A fitted model's guesses for known or invented materials.

With ML-DFT-HSE06, we obtain for Ag2CdSnS4 in C2 an estimated band gap of 1.39 eV. With an ML model of the study of adsorption in HSE06 (starting from r²SCAN's structures), we obtain for the (120) facet of ZnGa3Al4 in Pmna an adsorption energy of CO by HSE06 of -0.44 eV. Calculations on the 1L GeS/ZrSiS interface with ML-r²SCAN+rVV10 with HSE06 band edges (remark: this method failed a lab check) yield an electron barrier of 1.60 eV. With ML-DFT-r2SCAN, we obtain for the (001) surface of Pd3Zn2In in P4/mmm a work function of 3.80 eV. With ML-DFT-r2SCAN, we obtain for the (101) surface of LaYSb2Te2 in P4mm a work function of 4.61 eV. Calculations on the (110) facet of Sr2CuPdO5 in Cmc2_1 with ML-RPBE yield an adsorption energy of OOH by RPBE of 3.49 eV. Calculations on a LaScO3/KTa0.5Sb0.5O3 heterostructure, coherently strained to (001)-oriented PrScO3 with an ML model of a dielectric-dependent hybrid+SOC (remark: this method failed a lab check) yield an electron barrier from the first layer into the second of -1.78 eV. Calculations on Y6Sc3MnP11 in I4/mmm with ML-DFT-r2SCAN yield a shear modulus of 57 GPa. With ML-r²SCAN+rVV10 with HSE06 band edges, we obtain for B6As(0001) on top of OsAs2(001) a valence offset (film less substrate) of -1.15 eV. With ML-DFT-r2SCAN, we obtain for RbTaO3 in P4mm a bulk modulus of 118 GPa. With ML-DFT-r2SCAN, we obtain for MgIn2TiO6 in R3 a formation energy of -2.50 eV/atom. With ML-DFT-PBEsol, we obtain for Na4Mn2O in C2/c a phonon-limited resistivity at 300 K of 39.4 μΩ cm.